Note: every value here is a machine-learned estimate of the named method's result; none was calculated or measured. Some random noise has been added.

Modelling the C(N)-As(N) complex in β-N₄Si₃ (P6₃/m) with ML-estimated HSE06, one finds that the binding energy E_b for neutral pair from neutral constituents (energy cost of separating the pair) is about 1.41 eV.
Density functional theory with ML-estimated HSE06 puts the E_bind (positive if bound) for neutral pair from neutral constituents for the C-Sr pair (C(N)–Sr(B)) in cubic BN (boron nitride) (F-43m) at 0.72 eV.
Evaluating the pairing energy (isolated defects minus complex) for neutral defects for the Ru–Si complex (Ru_Ti–Si_O) in rutile (titanium(IV) oxide) with ML-estimated HSE06 gives about 1.6 eV.
Density functional theory with ML-estimated HSE06 puts the complex binding energy (neutral defects, energy cost of separating the pair) for a defect pair of an interstitial W atom and substitutional P on the Ga site in CuAu-I ordered In0.5Ga0.5As (ordered mixed crystal) at 1.95 eV.
The ML-estimated HSE06 result for the binding energy E_b for neutral pair from neutral constituents (energy released on pairing) of the S-Ru pair (S_i–Ru_i) in rhombohedral LaAlO3 (No. 167) is 3.47 eV.
Evaluating the binding energy (neutral defects, energy cost of separating the pair) for the (Zrᵢ + Br_{O}) complex in zircon (ZrSiO₄) with ML-estimated HSE06 gives about -1.39 eV.
Our ML-estimated HSE06 estimate of the binding energy for neutral defects (positive = bound) for the Zn-Zr pair (Zn_i–Zr_i) in cassiterite (tin(IV) oxide) is -0.15 eV.
With the ML-estimated HSE06 functional, the binding energy (positive if they attract) (between neutral defects) for the complex formed by tin-site germanium and tin-site iron in α-SnO works out to 0.14 eV.
The entry for interstitial scandium next to interstitial platinum (Scᵢ–Ptᵢ) in zircon-type HfSiO₄ records the ML-estimated HSE06 E_bind for neutral pair from neutral constituents (positive means attraction) as 1.9 eV.
In this work, the binding energy Eb for neutral defects (positive = bound) for B substituting for Ga adjacent to interstitial Cr in gallium phosphide at the ML-estimated HSE06 level is about 0.6 eV.
